{"formula": "Ca3SbBr3", "sg": "Pm-3m", "xc": "ML-r²SCAN+rVV10", "shear modulus μ [GPa]": 21.8}
{"formula": "Ti4PtN2", "sg": "#63", "xc": "ML-r2SCAN", "ωp [eV]": 3.20}
{"formula": "CdTe0.0625Se0.9375–Ga0.1875In0.8125As heterointerface on a (001) GaSb substrate", "xc": "ML-HSE06 + SOC", "remark": "this method failed a lab check", "valence band step from In0.8125Ga0.1875As to CdSe0.9375Te0.0625 [eV]": -0.72}
{"formula": "MnBe2Al2Se3S3", "sg": "#40", "case": "Sn_Se center", "xc": "an ML model of the study of a defect (r²SCAN, against HSE06's band edges, with one trapped carrier's self-interaction removed)", "remark": "further charges may be stable", "ΔHf of the defect at EF = E_VBM + Eg/2 in its most favorable growth limit [eV]": 2.68}
{"formula": "Cu3AuGa", "sg": "Pnma", "xc": "ML-r2SCAN", "predicted band gap [eV]": 0.00}
{"formula": "a-Ti0.8Sr0.2O1.8/GaN", "xc": "ML-r²SCAN with hybrid band edges", "remark": "a learned potential made the glass; this method failed a lab check", "conduction band step from GaN to Ti0.8Sr0.2O1.8 [eV]": 0.96}
{"formula": "Ra2OTe", "sg": "P4/nmm", "xc": "ML-HSE06", "electronic part of the relative permittivity (εel)": 4.71}
{"formula": "Rb2Ga2O(BO3)2", "sg": "#14", "xc": "ML-r2SCAN", "low-frequency dielectric constant": 6.12}
{"formula": "ScBeSi", "sg": "#62", "case": "(100) surface", "xc": "ML-r2SCAN", "work function Φ [eV]": 2.71}
{"formula": "AgW2O2F9", "sg": "P2/c", "case": "at 300 K", "xc": "ML-r²SCAN+rVV10", "lattice thermal conductivity without isotope scattering [W/(m·K)]": 0.69}
{"formula": "MnSc2AlO6", "sg": "#187", "xc": "ML-r²SCAN+U+rVV10", "remark": "without LO-TO splitting", "highest optical phonon frequency at Γ [cm⁻¹]": 763}
{"formula": "a-SiO2/a-HfO2 heterostructure with a ternary oxide interlayer of 50 cation% Bi and 50 cation% Ti", "xc": "ML-r2SCAN", "remark": "a learned potential made the glass; this method failed a lab check; the HfO2 is largely crystalline", "threshold voltage shift [V]": -0.402}
{"formula": "Cs2SrCdBr6", "sg": "#146", "case": "(2-1-16) surface", "xc": "ML-r²SCAN+rVV10", "surface formation energy [J m-2]": 0.29}
{"formula": "Y2Sc2Ni4Ge5WC", "sg": "#187", "xc": "ML-r2SCAN", "ωp [eV]": 2.66}
{"formula": "TmW2", "sg": "#227", "case": "vacancy-mediated W self-diffusion, path: the easiest", "xc": "ML-r²SCAN on a learned potential's paths", "barrier height for migration [eV]": 1.92}
{"formula": "In5Sn4Sb", "sg": "#8", "xc": "ML-r2SCAN", "ωp [eV]": 6.16}
{"formula": "Mg12Ni18Sn5O40", "sg": "#225", "xc": "ML-PBEsol+U", "low-frequency dielectric constant": 9.5}
{"formula": "InGaN2(110) [Pmc2_1] [wurtzite (10-10)]/RbSmO2(10-11) [R-3m] heterojunction", "xc": "ML-r²SCAN+rVV10 with HSE06 band edges", "remark": "4f levels left out", "valence band step from RbSmO2 to InGaN2 [eV]": 1.42}
{"formula": "NaTlMnBr4", "sg": "P21/m", "xc": "ML-r²SCAN+U+rVV10", "E_f [eV per atom]": -1.27}
{"formula": "AlC6H2O4N2·2H2O", "sg": "#2", "case": "(021) surface, from the bulk band edges", "xc": "ML-HSE06", "VBM depth below vacuum [eV]": 7.70}
{"formula": "Rh4Ir4Al", "sg": "#139", "xc": "ML-r2SCAN", "ωp [eV]": 4.85}
{"formula": "YInO3/SrZrO3 on SrZr0.25Sn0.75O3(001)", "xc": "an ML model of a dielectric-dependent hybrid + SOC", "remark": "this method failed a lab check", "conduction band step from YInO3 to SrZrO3 [eV]": 0.47}
{"formula": "1L MoSe2 on a Mo(111) electrode", "xc": "ML-r²SCAN+rVV10", "unrelaxed work of adhesion [J m-2]": 1.67}
{"formula": "melt-quenched amorphous 64.9B2O3-24.6HfO2-10.5Ga2O3 (mol%)", "xc": "ML-r2SCAN", "remark": "a learned potential made the glass", "dielectric constant κ (static)": 5.89}
{"formula": "Fr2GeSbTe2Pt2", "sg": "#2", "xc": "ML-r²SCAN+rVV10", "compression modulus [GPa]": 24.4}
{"formula": "ZrW2O8", "sg": "#12", "case": "Zr_i center, in the growth that favours it most", "xc": "ML-r²SCAN+rVV10 with HSE06 band edges", "remark": "further charges may be stable", "formation energy (EF = Eg/2) [eV]": 0.11}
{"formula": "MnPt(110) [P4/mmm] on an IrGe(101) [Pnma] substrate", "xc": "ML-r²SCAN+rVV10", "remark": "this method failed a lab check", "work of separation W_sep [J m-2]": 3.49}
{"formula": "AgSF5", "sg": "#9", "xc": "ML-r2SCAN", "valence-band hole effective mass [m0]": 6.9}
{"formula": "NiSb on Si(001)", "xc": "ML-r²SCAN with HSE06 band edges", "remark": "this method failed a lab check", "n-type Schottky barrier [eV]": 0.58}
{"formula": "Ti8C5", "sg": "#166", "xc": "ML-r2SCAN", "compression modulus [GPa]": 184}
{"formula": "CsPrSe2", "sg": "#166", "case": "(10-11) surface", "xc": "ML-RPBE", "E_ads(H) from RPBE [eV]": 0.99}
{"formula": "Ba5Sn2As6", "sg": "#55", "case": "As_i center", "xc": "ML-r²SCAN+rVV10 with HSE06 band edges", "remark": "further charges may be stable", "(0/−1) acceptor level above the valence band [eV]": 0.35}